Learned estimates of DFT results (not first-principles results).

Calculations on tetragonal MgPt₅Te (P4/mmm) with ML-r²SCAN yield an ε2^inter(0.75 eV) of 47. Calculations on tetragonal La₂NiIr₃Si₄ (P4̄m2) with ML-r²SCAN yield an ε2^inter(0.75 eV) of 56. Calculations on SrCr2Rh2 (I4/mmm) with ML-r²SCAN yield an ε2^inter(0.75 eV) of 35. Calculations on Ca3Zn4Ga4Ir (P1) with ML-r²SCAN yield an ε2^inter(0.75 eV) of 51. Calculations on monoclinic Sc₃Co₄Ga₂ (C2/m) with ML-r²SCAN yield an ε2^inter(0.75 eV) of 43. Calculations on hexagonal Al₃S₄ (P6₃/m) with ML-r²SCAN yield an ε2^inter(0.75 eV) of 2.0. With ML-r²SCAN, we obtain for MgZr4Te (P4/mmm) an ε2^inter(0.75 eV) of 39. Calculations on orthorhombic LaIrP₂ (Pmma) with ML-r²SCAN yield an ε2^inter(0.75 eV) of 16. With ML-r²SCAN, we obtain for orthorhombic Sr₃Cu₄Sb₄ (Immm) an ε2^inter(0.75 eV) of 6. Calculations on orthorhombic PtSb₅ (Cmmm) with ML-r²SCAN+rVV10 yield an ε2^inter(0.75 eV) of 71. Calculations on orthorhombic Er₃Zr₈Ga₄Co₄ (Pbcn) with ML-r²SCAN yield an ε2^inter(0.75 eV) of 47. With ML-r²SCAN, we obtain for trigonal Ti₅GaSb₂ (P3̄m1) an ε2^inter(0.75 eV) of 43. Calculations on orthorhombic Hf₂Zn₃In (Fmmm) with ML-r²SCAN yield an ε2^inter(0.75 eV) of 25. Calculations on cubic ScPdZn₃ (Pm3̄m) with ML-r²SCAN yield an ε2^inter(0.75 eV) of 61. With ML-r²SCAN, we obtain for ThCoGa4 (Cmcm) an ε2^inter(0.75 eV) of 51. With ML-r²SCAN, we obtain for orthorhombic InGaSn₁₆Pb₁₂ (Amm2) an ε2^inter(0.75 eV) of 89. Calculations on tetragonal AgGa₅Bi (P4/mmm) with ML-r²SCAN yield an ε2^inter(0.75 eV) of 103. Calculations on monoclinic Y₁₈Sb₄Te₃As₉P₂ (C2/m) with ML-r²SCAN yield an ε2^inter(0.75 eV) of 1.8. With ML-r²SCAN, we obtain for SbMo8Pd7Pt24 (P3) an ε2^inter(0.75 eV) of 96. Calculations on NiGaGe (P4/nmm) with ML-r²SCAN yield an ε2^inter(0.75 eV) of 30. Calculations on VGa3Ni4 (I4/mmm) with ML-r²SCAN yield an ε2^inter(0.75 eV) of 43. With ML-r²SCAN, we obtain for orthorhombic Ba₃Zr₆Nb₁₂P₄ (Pmma) an ε2^inter(0.75 eV) of 50. With ML-r²SCAN, we obtain for orthorhombic NbCo₂RhSi₂ (Imma) an ε2^inter(0.75 eV) of 41. With ML-r²SCAN, we obtain for hexagonal Y₉W₄B (P6₃/mmc) an ε2^inter(0.75 eV) of 43.